# Properties predicted by machine learning for real and hypothetical materials

Calculations on the Hg0.625Mg0.375S/In0.9375Ga0.0625P heterojunction, pseudomorphic on Al0.3125Ga0.6875As(001) with ML-HSE06 + spin-orbit coupling (remark: this method failed a lab check) yield a VBO (first layer relative to the second layer) of -0.71 eV.
Calculations on the MgSe0.25Te0.75/Al0.5625Ga0.4375As0.125Sb0.875 heterojunction, pseudomorphic on InAs(110) with ML-HSE06 + spin-orbit coupling (remark: this method failed a lab check) yield a VBO (first layer relative to the second layer) of -1.36 eV.